Task: estimate the ML model of a learned potential result for glassy Ge$_{42}$Sb$_9$S$_8$Se$_{41}$.
Answer: density (d) 4.62 g cm⁻³

Q: What does ML-r2SCAN, quasi-harmonic to first order give for LaInIrZn$_2$ (I$\bar{4}$m2)?
A: The mean linear thermal expansion coefficient at room temperature from r2SCAN is 13.2 ppm/°C.

Q: What does ML-r2SCAN+rVV10 give for 1L ZrSe$_2$/Re(10$\bar{1}$0)?
A: The unrelaxed W$_{sep}$ is 1.93 J m⁻².

Q: What does ML-r2SCAN meta-GGA give for Zr$_2$V$_2$Cr$_2$Ga$_2$N$_5$ (I$\bar{4}$m2)?
A: The rigidity modulus is 115 GPa.

Q: What does ML-HSE06 hybrid DFT give for glassy As$_{26}$Ge$_5$Te$_{60}$Se$_9$ (remark: a learned potential made the glass)?
A: The predicted bandgap without tail states is 1.38 eV.

Q: What does ML-r2SCAN+rVV10 give for NbCu2 (I4/mmm)?
A: The predicted band-gap energy is 0.00 eV.

Q: What does ML-r2SCAN+U, with HSE06's ε∞ give for FePO$_4$·H$_2$O (C2/c)?
A: The total (electronic + ionic) dielectric constant is 9.6.

Task: estimate the ML-RPBE result for As$_4$MnRu$_3$(110) (P4/mmm).
Answer: RPBE ΔE$_{ads}$(*H) -0.17 eV